Surrogate-model predictions

ZnTe [F4̄3m, #216], migration of the Mn interstitial, zinc-blende, q = +2
functional: ML-predicted r²SCAN
migration barrier: 0.62 eV

SiC [F4̄3m, #216], Si-vacancy-assisted migration of Si-site N, 3C, q = +2
functional: ML-r²SCAN
migration barrier: 6.59 eV

ZnS [F-43m], W migration by the vacancy mechanism, zinc-blende, on Zn's site, paired with a vacancy of Zn, charge +2
functional: ML-estimated r²SCAN
migration barrier: 1.94 eV

BAs [F4̄3m, #216], migration of the H interstitial, zinc-blende, q = -1
functional: ML-r²SCAN
migration barrier: 1.14 eV

GeO2 [P3121], Pt migration by the interstitial mechanism, α-quartz, charge +1
functional: ML-predicted HSE06
migration barrier: 0.74 eV

MgO [Fm3̄m, #225], O-vacancy-assisted migration of O-site As, rock-salt, q = +1
functional: ML-predicted HSE06
migration barrier: 3.13 eV

HfO₂ [Pca2₁, #29], migration of the P interstitial, polar orthorhombic, q = +3
functional: ML-predicted r²SCAN
migration barrier: 1.6 eV

SiGe [F4̄3m, #216], migration of the Fe interstitial, ordered zinc-blende, q = +3
functional: surrogate HSE06
migration barrier: 0.93 eV

AlN [P6₃mc, #186], Al-vacancy-assisted migration of Al-site Mn, wurtzite, q = -3
functional: ML-r²SCAN
migration barrier: 2.42 eV

In₂O₃ [Ia3̄, #206], In-vacancy-assisted migration of In-site Sb, bixbyite, q = -1
functional: ML-r²SCAN
migration barrier: 2.83 eV

Y₂O₃ [Ia3̄, #206], migration of the Hf interstitial, bixbyite, q = +2
functional: estimated r²SCAN
migration barrier: 2.03 eV

La₂O₃ [P3̄m1, #164], O-vacancy-assisted migration of O-site I, hexagonal, q = +1
functional: surrogate HSE06
migration barrier: 3.02 eV

AlAs [F-43m], Si migration by the interstitial mechanism, zinc-blende, charge 0
functional: ML-estimated HSE06
migration barrier: 1 eV

InGaAs₂ [P4̄m2, #115], migration of the Ti interstitial, ordered zinc-blende, q = +4
functional: ML-predicted r²SCAN
migration barrier: 1.5 eV

GaAs [F4̄3m, #216], Ga-vacancy-assisted migration of Ga-site Re, zinc-blende, q = -3
functional: ML-r²SCAN
migration barrier: 2.21 eV

BeO [P6₃mc, #186], Be-vacancy-assisted migration of Be-site Nb, wurtzite, q = -1
functional: ML-r²SCAN
migration barrier: 2.45 eV

HfZrO4 [Pc], Mn migration by the interstitial mechanism, ordered ferroelectric, charge +2
functional: ML-estimated r²SCAN
migration barrier: 2.43 eV

Y₃Al₅O₁₂ [Ia3̄d, #230], migration of the Br interstitial, garnet, q = -1
functional: ML-estimated HSE06
migration barrier: 1.03 eV

SnO [P4/nmm, #129], migration of the Ti interstitial, tetragonal, q = +2
functional: surrogate r²SCAN
migration barrier: 1.1 eV